Estimates for ideal, clean interfaces

Within estimated r2SCAN+rVV10, Cmcm YGe(111) on Fd-3m ZnAl2O4(100) (remark: this method failed a lab check: work of separation) is found to have a W$_{sep}$ of 2.23 J/m².